At the ML-r2SCAN+rVV10 level, amorphous 55Nb2O5–45Ta2O5 (mol%) (remark: a learned potential made the glass) shows a density of 5.55 g/cm³.
According to ML-r2SCAN+rVV10, F-43m ZnS(110) on Pm-3m PdCu3(110), fit 3 (remark: this method failed a lab check) has a work of separation of 1.65 J/m².
At the ML-r2SCAN+rVV10 with HSE06 band edges level, Tl(0001) on SrF2(111) (fluorite structure) shows an electron barrier of 3.02 eV.
At the ML-r2SCAN+rVV10 level, amorphous 68.4SiO2–31.6Bi2O3 (mol%) (remark: a learned potential made the glass) shows a density of 5.75 g/cm³.
According to ML-r2SCAN+rVV10, amorphous Ge18S9Se49Te24 (remark: a learned potential made the glass) has a Young's modulus of 15.1 GPa.
According to ML-r2SCAN, the (211) face of Sc2O3 [Im-3m, cubic] has a surface energy of 1.05 J/m2.
At the ML-r2SCAN level, the Li_Zn + Zn_Li antisite pair in Li2ZnSnS4 [I-4, tetragonal] (charge: 0) shows an energy to exchange two nearby atoms of 0.58 eV.
At the ML model of the study of adsorption in HSE06 (starting from r2SCAN's structures) level, the (111) surface of Y4PdAg3 [P4/mmm] shows an adsorption energy of O by HSE06 of -2.62 eV.
At the ML-r2SCAN with HSE06's shift level, amorphous Si21As5Sb74 (remark: a learned potential made the glass; this method failed a lab check) shows a predicted Tauc gap of 0.38 eV.
At the ML-HSE06 + spin-orbit coupling level, the junction between Ge0.53125Si0.46875 and GaAs grown on Ge(110) (remark: this method failed a lab check) shows an electron barrier from the first layer into the second of 0.11 eV.
At the ML-r2SCAN+rVV10 level, Sr2HfTi2O8 [R-3m] shows an energy of formation of -3.44 eV/atom.
According to ML-r2SCAN with HSE06 band edges, the interface between NiB and Si(111), with segregated P (remark: this method failed a lab check) has an electron barrier of 0.36 eV.